Surrogate-model predictions

Within surrogate HSE06, a complex of tellurium on the oxygen site and a V_O vacancy in alpha-quartz SiO2 (P3221) is found to have a reaction energy gain for Te_O(-1) + v_O(0) → Te_O–v_O(-1) of 1.49 eV.